According to ML-r2SCAN, a neutral vacant Hf site (Va_Hf) in Cl₉Hf₄Sr₂ (P1̄, No. 2) (at the Hf-rich extreme) has a defect formation energy of 2.03 eV. According to ML-r2SCAN, a neutral vacant Co site (Va_Co) in AsCoZr₂ (P2₁/m, No. 11) (at the Co-rich extreme) has a defect formation energy of 0.95 eV.